Learned estimates of DFT results (not calculations)

With ML-r²SCAN+U, we obtain for PbNi2V2O8 (space group R-3) a m_h of 5 m₀.
With ML-r²SCAN+U, we obtain for SrCrTeO6 (space group C2) a m_h of 10 m₀.
Calculations on Hf2TeS3 (space group P-3m1, No. 164) with ML-r²SCAN+rVV10 yield a m_h of 0.5 m₀.
With ML-r²SCAN+rVV10, we obtain for RbGdSi(CN2)4 (space group Pnma, No. 62) a m_h of 3.1 m₀.
Calculations on NaCsTc2O8 (space group P-3m1, No. 164) with ML-DFT-r2SCAN yield a m_h of 7 m₀.
Calculations on YB2O4Cl (space group P-1) with ML-DFT-r2SCAN yield a m_h of 2.4 m₀.
With ML-r²SCAN+rVV10, we obtain for C16H40CuN14 (space group I4/m, No. 87) a m_h of 19 m₀.
Calculations on RhAsSe (space group P2_13, No. 198) with ML-r²SCAN, without spin-orbit coupling, averaged at 300 K, over all directions yield a direction-averaged hole mass of 0.4 m₀.
Calculations on Tl2VO3 (space group Cmc2_1, No. 36) with ML-r²SCAN+U yield a m_h of 5 m₀.
With ML-r²SCAN+rVV10, we obtain for KBa2Sc2AlSe6 (space group Cmcm) a m_h of 1.1 m₀.
With ML-r²SCAN+U, we obtain for CaFe2Te2O2 (space group P1, No. 1) a m_h of 0.9 m₀.
Calculations on N16H30Si2 (space group P-1) with ML-r²SCAN+rVV10 yield a m_h of 9 m₀.
Calculations on K5Fe8Te10 (space group P4_2/mcm, No. 132) with ML-DFT-r2SCAN yield a m_h of 2.6 m₀.
Calculations on BaCdThTe4 (space group Ama2) with ML-r²SCAN+rVV10 yield a m_h of 0.7 m₀.
With ML-DFT-r2SCAN, we obtain for LiMg6InO8 (space group P4/mmm, No. 123) a m_h of 1.2 m₀.
Calculations on Sr2AlPaO6 (space group Fm-3m) with ML-DFT-r2SCAN yield a m_h of 1.5 m₀.
With ML-HSE06 with spin-orbit coupling where it matters, averaged at 300 K, over all directions, we obtain for Li3W2N5 (space group I4_1, No. 80) (carriers: holes) a HSE06 mean hole effective mass m_h* of 1.7 m₀.
Calculations on Cs3GeSe3 (space group C2/c, No. 15) with ML-r²SCAN+rVV10 yield a m_h of 2.4 m₀.
With ML-DFT-r2SCAN, we obtain for SrPt7O15 (space group P-1) a m_h of 3 m₀.
With ML-HSE06 with spin-orbit coupling where it matters, averaged at 300 K, over all directions, we obtain for Li5ScS4 (space group Pmmn, No. 59) a HSE06 mean hole effective mass m_h* of 1.3 m₀.
With ML-r²SCAN+U, we obtain for LiNi3AlO8 (space group R-3m, No. 166) a m_h of 3 m₀.
Calculations on NbScO5 (space group C2/c, No. 15) with ML-r²SCAN+U yield a m_h of 2.4 m₀.
With ML-DFT-r2SCAN, we obtain for SrPr2Sc2O7 (space group I4/mmm, No. 139) a m_h of 2.0 m₀.
With ML-r²SCAN+U, we obtain for Sr2Co(SeO3)2Cl2 (space group P2_1/c, No. 14) a m_h of 15 m₀.